Estimates from a network trained on simulations for possibly hypothetical materials

Within ML-r²SCAN, orthorhombic Mn4As3PO20 (Pmmn) is found to have an estimated band gap of 1.1 eV.

Within ML-r²SCAN with HSE06 band edges, Gd3Si5 on In2AsP(001) (remark: this method failed a lab check; 4f levels left out) is found to have an electron barrier of -0.3 eV.

the strontium stannate/strontium hafnate heterojunction, coherently strained to (001)-oriented SrHfO3 was studied in an ML model of a dielectric-dependent hybrid + spin-orbit coupling (remark: this method failed a lab check), where its electron barrier from the first layer into the second equals 2.4 eV.

amorphous Si56Sc33La11 oxide was studied in an ML model of a learned potential, where its density equals 3.2 g/cm³.

LuPdSn (P-62m) was studied in ML-r²SCAN, where its bulk modulus equals 108 GPa.

platinum monobismuthide on silicon(110) was studied in ML-r²SCAN, where its interface energy equals -0.2 J/m².

Within ML-HSE06 + spin-orbit coupling, the InxGa1−xSb (x = 0.5)/ZnxCd1−xTe (x = 0.3125) heterojunction, coherently strained to (110)-oriented InAs (remark: this method failed a lab check) is found to have an electron barrier from the first layer into the second of 0.3 eV.

orthorhombic C8H16CuClN2 (C2221) was studied in ML-r²SCAN+rVV10, where its hole mass equals 8 m_e.

Within ML-r²SCAN+rVV10, Ge39Sb10Te30Se21 glass (at.%) (remark: a learned potential made the glass) is found to have a density of 5.3 g/cm³.

Within ML-r²SCAN with HSE06 band edges, Ga on Sm's site in Sm3Ga5O12 (Ia-3d) (in the growth that favours it most) (remark: further charges may be stable) is found to have a formation energy with Fermi level in mid gap of 1.9 eV.

Within ML-r²SCAN+rVV10, Rb3BrI2 (Immm) is found to have a hole mass of 2.6 m_e.

rhombohedral SnMgLi2Cl6 (R3) was studied in ML-r²SCAN, where its hole mass equals 3.1 m_e.

Within ML-r²SCAN, a triclinic BeNi3Si4(1 1 1) slab (P-1) is found to have a surface energy of 1.7 J/m².

Within ML-r²SCAN, non-crystalline Cu82La13Au5 (at.%) (remark: a learned potential made the glass) is found to have a density of 8.6 g/cm³.

Bismuth-site cerium in monoclinic BiErBa2O6 (C2/m) was studied in an ML model of the study of a defect (r²SCAN, against HSE06's band edges) (remark: further charges may be stable), where its defect's formation energy in mid-gap, under the growth that favours it equals 0.5 eV.

Within ML-r²SCAN+rVV10 with HSE06 band edges, Pm-3m LaPb3(111) on P63mc AlN(10-10) (remark: this method failed a lab check) is found to have an electron barrier of 2.7 eV.

Within ML-r²SCAN+rVV10, (La2O3)0.77(HfO2)0.124(WO3)0.106 glass (remark: a learned potential made the glass) is found to have a formation energy of -3.6 eV/atom.

Within ML-HSE06 + spin-orbit coupling, the In0.375Al0.4375Ga0.1875As0.3125Sb0.6875/Zn0.5Cd0.5S0.125Se0.625Te0.25 heterojunction, coherently strained to (001)-oriented InP (remark: this method failed a lab check) is found to have a hole barrier from the first layer into the second of 1.1 eV.

Within ML-GGA-PBEsol, cubic Pd2Sc6BC (Fm-3m) is found to have a bulk modulus of 106 GPa.

the copper(110)–1L bismuth oxychloride interface was studied in ML-r²SCAN+rVV10, where its unrelaxed work of separation equals 0.5 J/m².

a monoclinic Hf5Sr4Ge4O22(3 1 0) slab (C2/m) was studied in ML-r²SCAN, where its ionization energy equals 6.1 eV.

P63/mmc Hf(0001) on P4/mmm Ba2Nb5O9(001) was studied in ML-r²SCAN+rVV10 (remark: this method failed a lab check), where its work of separation equals 2.5 J/m².

Within ML-r²SCAN, the (130) surface of Cs2Al2As2O7 (Imm2) is found to have an ionization energy of 4.2 eV.

Within ML-r²SCAN+D3, amorphous Si10Ga7S57Se26 (remark: a learned potential made the glass) is found to have a formation energy of -0.2 eV/atom.